Rough figures, taken from calculations and perturbed at random

| compound | symmetry | case | method | remark | result |
|---|---|---|---|---|---|
| 4H-SiC | P63mc | P_Si-S_C complex | approximate HSE06 | - | E(+3/+2) − E_VBM 1.84 eV |
| monoclinic HfO2 | P21/c | complex of Lu on the Hf site and a missing O atom | approximate HSE06 | at or just beyond a band edge in HSE06 | E(-2/-3) − E_VBM 4.96 eV |
| zinc-blende GaAs | - | Cu_Ga-V_As complex | approximate HSE06 | the host may rearrange around Cu_Ga–v_As(-3); v_As can rearrange into a lower defect | energy released by the reaction Cu_Ga(-2) + v_As(-1) → Cu_Ga–v_As(-3) 0.16 eV |
| alpha-quartz SiO2 | P3221 | one C atom in place of a host Si atom adjacent to the Hf-on-Si substitution | approximate HSE06 | C_Si–Hf_Si(-2) can rearrange into a lower defect; C_Si–Hf_Si(-2) has rearranged away from the named sites; the host may rearrange around C_Si–Hf_Si(-2); C_Si–Hf_Si can rearrange into a lower defect | location of ε(0/-2) above the valence band edge 7.08 eV |
| theta-Al2O3 | - | vacant O site next to a V_O vacancy | approximate HSE06 | - | reaction energy gain for v_O(-1) + v_O(0) → v_O–v_O(-1) 0.13 eV |
| Ga2O3 | C2/m | interstitial lithium diffusion, β-phase, charge +1 | approximate r2SCAN | - | migration barrier (along [0 1 0]) 0.04 eV |
| HfZrO4 | Pc | nearest-neighbor pair of a vacant zirconium site and a V_O vacancy, an ordered alloy | approximate HSE06 | the host may rearrange around v_O–v_Zr(+1); the host may rearrange around v_O–v_Zr(0) | location of ε(+1/0) above the valence band edge 2.13 eV |
| LaAlO3 | R-3c | +1 state of Cu_i, rhombohedral | approximate HSE06 | - | diffusion barrier (in all three dimensions) 0.72 eV |
| zinc-blende ZnSe | - | +3 state of Cl on Se moving with a neighbouring V_Se | approximate r2SCAN | The guest and the vacancy have formal charges of one sign, so they may repel, and be kept together only by the definition | migration enthalpy (in all three dimensions) 1.31 eV |
| YF3 | Pnma | interstitial Sn, q = 0, orthorhombic | approximate r2SCAN | - | long-range migration barrier (along [0 1 0]) 1.34 eV |
| zinc-blende InP | - | first-neighbour pair formed by one N atom in place of a host P atom and P substituting for In | approximate HSE06 | - | ε(+2/0) referenced to the valence band edge 0.65 eV |
| monoclinic ZrO2 | - | F_O-Y_Zr complex | approximate HSE06 | - | binding energy (positive if they attract) (F_O(0) + Y_Zr(-1) → F_O–Y_Zr(-1)) 0.42 eV |
| wurtzite AlN | P63mc | Ga_Al substitution next to a Zr_Al substitution | approximate HSE06 | - | +1/0 ionization level above the VBM 4.83 eV |
| BN | F-43m | 1NN complex of the B monovacancy with C at a site normally held by N | approximate HSE06 | C_N–v_B can rearrange into a lower defect | fixed-charge binding energy for C_N(-1) + v_B(-1) → C_N–v_B(-2) 0.55 eV |
| silicon | - | Sn on Si's site next to interstitial Cu | approximate HSE06 | - | binding energy associated with Sn_Si(0) + Cu_i(+1) → Sn_Si–Cu_i(+1) 0.01 eV |
| hexagonal La2O3 | - | Zr at a site normally held by La adjacent to a single N atom replacing O | approximate HSE06 | - | defect-pair binding energy for N_O(-1) + Zr_La(+1) → N_O–Zr_La(0) 0.76 eV |
| cubic Y2O3 | Ia-3 | interstitial O beside Al in place of one Y atom | approximate HSE06 | - | position of the +2/0 level above the VBM 1.55 eV |
| wurtzite GaN | P63mc | complex of Mg at a Ga site and a H interstitial | approximate HSE06 | - | binding energy (positive if they attract) (between neutral defects) 3.9 eV |
| diamond-cubic Ge | - | In_Ge-V_Ge pair | approximate HSE06 | - | fixed-charge binding energy for In_Ge(-1) + v_Ge(-1) → In_Ge–v_Ge(-2) 1.28 eV |
| rock-salt MgO | - | B on Mg's site next to F on O's site | approximate HSE06 | B_Mg–F_O can rearrange into a lower defect; some electrons of B_Mg(-2) may be the host's own | binding energy (positive if they attract) (Fermi level at the conduction band's bottom) 1.8 eV |
| 2H-MoS2 | P63/mmc | Ta_Mo-H_i pair | approximate HSE06 | - | binding energy (Fermi level at the valence band's top) 0.53 eV |
| ZnO | P63mc | substitutional Na on the Zn sublattice diffusing with a Zn vacancy in charge state -3, wurtzite | approximate r2SCAN | The guest and the vacancy have formal charges of one sign, so they may repel, and be kept together only by the definition | migration barrier (within the (0 0 1) plane) 1.11 eV |
| HfSiO4 | - | interstitial In atoms in the +3 charge state, zircon-type | approximate r2SCAN | - | migration barrier (along [0 0 1]) 0.42 eV |
| β-Si3N4 | P63/m | Ti on Si's site next to a vacancy of Si | approximate HSE06 | Ti_Si–v_Si(0) can rearrange into a lower defect; the host may rearrange around Ti_Si–v_Si(0); the host may rearrange around Ti_Si–v_Si(-1); Ti_Si–v_Si can rearrange into a lower defect | ε(0/-1) above the valence band maximum 0.71 eV |